Estimates, from a fitted model

# ML-estimated lattice constant [Å]; ML-estimated volume per atom [Å³]
RuGeAs6 (Im-3) 7.3 19.4
Ba$_{0.23}$Ni$_{0.77}$GeF$_{4}$ (P4/nmm, no. 129) 7.8 14.2
Ce1 K1 Te4 (P4/nbm, no. 125) 6.7 35
Ba1 F6 Pt1 (R-3, no. 148) 7.2 14.4
Zn$_{0.89}$Fe$_{0.11}$S (P6$_{3}$mc, no. 186) 4.42 19.7
Pd1 Sc6 Te2 (P-62m, no. 189) 7.7 22
Bi2 Ni1 P2 Ru1 (I-42d, no. 122) 7.6 18.6
Ni1 Pb1 Zr1 (P6$_{3}$/mmc, no. 194) 6.09 19.5
Ce1 Pt4 (P4/mbm, no. 127) 5.55 18.0
Be4 C6 Na6 O19 (R-3, no. 148) 7.1 11.2
Ag1 Eu3 O1 (Pm-3m, no. 221) 5.13 27
Ag1 Ba3 H20 Hf3 (P6$_{3}$/m, no. 176) 6.4 11.6
K1 Se2 Sm1 (R-3m, no. 166) 4.26 30
Li1 O4 Sm1 Ti1 (P4/nmm, no. 129) 4.08 11.8
In3 Mn1 S6 Tl1 (P31c, no. 159) 8.4 24
Ag1 Bi1 Sb2 Zn1 (P-3m1, no. 164) 4.92 26
Nb1 O6 P3 (P6$_{3}$22, no. 182) 8.9 14.3
La1 Rh2 Si2 (I4/mmm, no. 139) 4.12 17.4
P2 Pd4 Yb1 (P4$_{2}$/mnm, no. 136) 8.7 15.5
Co2 Ga4 Ir1 Ni1 (R-3m, no. 166) 3.91 12.6
B2 Ba1 Rh3 (P6/mmm, no. 191) 5.57 14.3
Al1 Cu1 Nd1 (P-62m, no. 189) 7.2 20
F6 Mn1 Rb1 (R-3, no. 148) 7.2 15.1
Mo$_{0.45}$Hf$_{0.55}$ (Im-3m, no. 229) 4.23 18.7
Ni1 Pr4 Pt1 (F-43m, no. 216) 11.3 27
Cs6NbP3O (P213) 11.1 36
Ba2 Cu9 Mg3 P7 (P-6, no. 174) 9.5 17.0
Al1 Ho1 Zn1 (P6/mmm, no. 191) 5.00 20
Ga3 Se1 (I4/mmm, no. 139) 4.53 21
BaSm$_{0.7}$Eu$_{0.3}$TiFeO$_{6}$ (Pm-3m, no. 221) 4.11 12.5
Bi1 Co1 Ho3 O3 (I4$_{1}$/amd, no. 141) 4.88 17.3
K2 O7 P2 Sc1 (P-42$_{1}$m, no. 113) 7.3 14.0